ML-r2SCAN+rVV10 with HSE06 band edges gives F on Te's site in Mg2Cd5Hg3Te5Se5 in R3m (remark: further charges may be stable) a (1+/0) CTL above the VBM of 0.69 eV.